These calculated values have been blurred a little, so none is exact.

Going by approximate HSE06, the migration energy along [0 1 0] for Na interstitial migration in β-Ga2O3 (q=+1) should be 0.39 eV.
Our approximate r²SCAN estimate of the dopant segregation energy (interface minus Ge bulk) for interstitial Li at the Ge/Si(110) interface (1.59 x 10^14 cm^-2) is -0.06 eV.
Modelling a nearest-neighbor V_{O}–V_{O} pair in zircon-type HfSiO4 with approximate r²SCAN, one finds that the E_bind for (V_{O}–V_{O})^{×} from V_{O}^{×} + V_{O}^{×} (isolated defects minus complex) is -0.43 eV.
System: substitutional B on Si site 1 of plane 5, with 4 Si nearest neighbors, in sample 1 of an amorphous Ti0.50Si0.50 contact to Si; functional: approximate r2SCAN (VASP, relaxed, k points: 6); ΔE_seg (bulk reference): about -0.48 eV.
For the highest saddle-point energy for solute jumps for the S–vacancy pair moving on the O sublattice in rutile SnO2 (q=+2), the approximate HSE06 value is about 1.8 eV.
With exchange and correlation described by approximate r²SCAN, the energy to transfer the dopant from the Si0.5Ge0.5 interior to the interface for O as an interstitial at the interface of Si0.5Ge0.5 on Si(001) (0.84×10¹⁴ per cm²) (remark: the alloy is an ordered stand-in) is about 0.10 eV.
Method: approximate r2SCAN+rVV10 with HSE06 band edges; property: ΔEv (WS2 relative to WSSe); structure: monolayer WSSe stacked on monolayer WS2 (remark: this method failed a lab check: barrier for holes); value: about -0.55 eV.
For the (+1/0) donor level above the valence band for a nearest-neighbor C_{O}–S_{O} pair in α-quartz SiO2, the approximate HSE06 value is 4.05 eV.
In the case of Se for Si in the film (site 2, with 5 Ti and 2 Si as neighbours) at a contact of amorphous Ti0.50Si0.50 on Si, wide sample 4, the ΔE_seg (bulk reference) from approximate HSE06 with spin–orbit coupling is about -1.8 eV.
